Compound  Symmetry  Functional  Interband ε2 at 2 eV
Cr5Zn8  I-43m  ML-r²SCAN  27
Cu3RuIr2  P-3m1  ML-r²SCAN  25